Estimates, from a fitted model

Columns: ML-estimated bulk modulus [GPa]; ML-estimated modulus of rigidity [GPa]; ML-estimated volume per atom [Å³]; ML-estimated melting point [K]
Cu1.8Se0.2S0.8 is 84 25.7 15.55 1269
C6O5I2N2 is 10.7 6.2 16.90 488
VGe2S is 100 56 16.13 1305
Cs2TeSe3O is 14.3 7.7 34.3 707
K0.05Cs0.95O1.87 (potassium cesium oxide) is 18.4 6.2 24.6 720
BrCo4H4O6P is 59 30.3 11.16 1092
Sr2SiGeO6 is 134 75 12.94 1710
HoVS4 (holmium vanadium sulfide) is 61 23.2 21.7 1489
Fe3Mn3N (iron manganese nitride) is 161 86 11.10 1431
KTl7O4 (potassium thallium oxide) is 24.4 10.6 23.0 825
GaW3N (gallium tungsten nitride) is 296 128 13.14 2024
GeCoO2 is 84 46.2 12.25 1331
Cu3Sb4S8 is 40.8 22.8 21.5 788
Rh2B (rhodium boride) is 248 73 11.39 1614
SrPd3S4 is 98 32.2 19.01 1426
tetragonal Sr-Pb compound Sr5Pb3 (I4/mcm) is 29.9 16.9 37.9 1308
InAu2C is 110 29.9 16.89 937
Ti3Al0.54Ga0.46 is 111 59 16.69 1746
RuV2O7 (ruthenium vanadium oxide) is 63 32.2 13.70 1246
RuS1.6575O0.2925 is 193 123 14.24 1698
Cr2C is 242 136 9.58 1942
TiNbInN is 171 91 14.62 1977
ZnO0.25Se0.75 is 77 30.7 19.71 1578
NaTiGe2O6 is 94 52 12.04 1419
Co4Cu2SnS7 (cobalt copper tin sulfide) is 86 37.3 16.91 1222
Zn0.9Be0.1Te is 53 24.8 27.4 1405
Sn3Rb2O6 (tin rubidium oxide) is 75 38.0 16.65 1416
Hf4GaO3 is 206 93 13.87 2299
triclinic potassium plumbite (P-1) is 27.1 13.5 22.4 966
Mn0.9Sn0.1Ge (manganese tin germanide) is 104 67 14.83 1150
hexagonal TbV6As6 (terbium vanadium arsenide) (P6/mmm) is 125 79 15.98 1826
AsCeNi is 89 44.0 19.76 1633